Estimated by a model fitted to DFT

{"formula": "BeO(10−10) (wurtzite type) with a Sr(111) overlayer", "xc": "surrogate r2SCAN+rVV10", "remark": "this method failed a lab check: a work of adhesion's change between two substrates", "ideal work of separation (W_sep) [J/m^2]": 0.51}
{"formula": "hexagonal MgB2(10-11) on top of orthorhombic NbB(111)", "xc": "surrogate r2SCAN+rVV10", "separation work [J/m^2]": 3.32}
{"formula": "cubic Cu(100) on top of hexagonal Tl(10-11)", "xc": "surrogate r2SCAN+rVV10", "separation work [J/m^2]": 1.81}
{"formula": "cubic YPt3(100) on top of cubic YMg(110)", "xc": "surrogate r2SCAN+rVV10", "separation work [J/m^2]": 4.53}
{"formula": "tetragonal Y2BiO2(103) on top of cubic LaN(100)", "xc": "surrogate r2SCAN+rVV10", "remark": "this method failed a lab check: work of separation", "separation work [J/m^2]": 0.95}
{"formula": "hexagonal Zr5Si3(10-10) on top of rhombohedral Ti2O3(01-12)", "xc": "surrogate r2SCAN+rVV10", "separation work [J/m^2]": 2.66}
{"formula": "cubic NiMnSb(110) on top of tetragonal Na2HgO2(110)", "xc": "surrogate r2SCAN+rVV10", "remark": "this method failed a lab check: work of separation", "separation work [J/m^2]": 1.73}
{"formula": "tetragonal Si3Ge(110) [diamond structure (100)] on top of cubic ZrOS(100)", "xc": "surrogate r2SCAN+rVV10", "separation work [J/m^2]": 2.11}
{"formula": "I4/mmm Mn2Au(001) on R-3m LaCuO2(01-12)", "xc": "surrogate r2SCAN+rVV10", "remark": "this method failed a lab check: work of separation", "separation work [J/m^2]": 1.47}
{"formula": "tetragonal In(110) on top of tetragonal AgTcO4(101)", "xc": "surrogate r2SCAN+rVV10", "remark": "this method failed a lab check: work of separation", "separation work [J/m^2]": 0.85}
{"formula": "cubic BaMoO3(111) on top of cubic Au(100)", "xc": "surrogate r2SCAN+rVV10", "separation work [J/m^2]": 2.75}
{"formula": "orthorhombic ZnO2H2(001) on top of orthorhombic CdP2(010)", "xc": "surrogate r2SCAN+rVV10", "separation work [J/m^2]": 0.62}